Rough figures, taken from calculations and perturbed at random

[approximate HSE06 hybrid DFT] monoclinic HfO2 [#14], La substituting for Hf paired with Lu substituting for Hf (remark: the host may rearrange around La_Hf–Lu_Hf(+2); the host may rearrange around La_Hf–Lu_Hf(+1)): double donor level (+2/+1) above E_v = 0.65 eV
[approximate HSE06 hybrid DFT] HfZrO4 [#7], Al substituting for Hf paired with F substituting for O, an ordered alloy: acceptor level (0/−1) above E_v = 5.7 eV
[approximate HSE06 hybrid DFT] wurtzite GaN [P63mc], Cd on Ga's site next to Ge on Ga's site: binding energy of the complex (Fermi level in the middle of the gap, positive means attraction) = 0.21 eV
[approximate HSE06 hybrid DFT] AlN [P63mc], La migration by the interstitial mechanism, wurtzite, charge +3 (remark: In r2SCAN a form with the displaced host atom further from the guest, or the host further rearranged, lies up to 1.0 eV below the lowest compact form): migration energy in the (0 0 1) plane = 1.44 eV
[approximate HSE06 hybrid DFT] α-Al2O3 [#167], Hf substituting for Al paired with La substituting for Al: donor level (+1/0) above E_v = 7.16 eV
[approximate HSE06 hybrid DFT] 4H-SiC, Si-on-C antisite defect paired with a F interstitial: transition level (+3/+1) above E_v = 1.35 eV
[approximate HSE06 hybrid DFT] diamond cubic Si [Fd-3m], Al on Si's site next to interstitial C (remark: Al_Si–C_i(+1) can rearrange into a lower defect; Al_Si–C_i can rearrange into a lower defect): donor level (+1/0) above E_v = 0.29 eV
[approximate HSE06 hybrid DFT] monoclinic ZrO2, Mg substituting for Zr paired with Ti substituting for Zr (remark: the host may rearrange around Mg_Zr–Ti_Zr(+2); the host may rearrange around Mg_Zr(+1)): binding energy of the complex (Mg_Zr^{+1} + Ti_Zr^{+1} -> (Mg_Zr-Ti_Zr)^{+2}, positive means attraction) = -0.07 eV